Estimates from a network trained on simulations for real and hypothetical materials (not first-principles results)

Q: What does ML-r2SCAN meta-GGA give for Pt2SrGe (space group #180)?
A: The Im ε_inter at ħω = 0.5 eV is 51.

Q: What does ML-r2SCAN meta-GGA give for Ca4Mg9Ga2Rh3 (space group I-42m)?
A: The Im ε_inter at ħω = 0.5 eV is 104.